1. a-HfCaOx (Hf:Ca = 59:41): ML-r2SCAN+rVV10 (remark: a learned potential made the glass) energy of formation from the elements -3.6 eV/atom
2. MgCd3Se4 (space group Pmn21): ML-r2SCAN and r2SCAN+rVV10 static dielectric constant 9
3. AgMg₂LaS₄ (silver magnesium lanthanum sulfide) (space group I-42m), La-site vacancy (V_La): ML-r2SCAN with HSE06 band edges (remark: further charges may be stable) ε(1+/0) − Ev 0.7 eV
4. Rb₃HSe₂O₈(100) surface (space group C2/c), from the bulk band edges: ML-hybrid DFT (HSE06) ionization potential 7.1 eV